Neural-network predictions for known or invented materials (not calculations)

ML-r2SCAN with HSE06 band edges gives the point defect V_Te in Na2SiSrTe4 [No. 23] (in the growth that favours it most) (remark: further charges may be stable) a formation energy for E_F in the middle of the band gap of 1.45 eV.
ML-r2SCAN predicts that a single gold impurity atom in magnesium metal (Mg) [No. 194] has an impurity solution energy relative to its pure element of -0.94 eV.
ML-r2SCAN+rVV10 predicts that Ni2In2S5 in bilayer form (remark: this method failed a lab check) has an interfacial work of separation of 0.398 J/m2.
ML-r2SCAN+rVV10 predicts that glassy B2O3-HfO2 (molar ratio 52.7:47.3) (remark: a learned potential made the glass) has a formation energy relative to the pure elements of -2.95 eV atom⁻¹.